Machine-learning estimates for materials that may not exist

cubic CIn$_{2}$Y$_{6}$ (space group No. 225) by ML-DFT (r2SCAN) => K/μ 1.47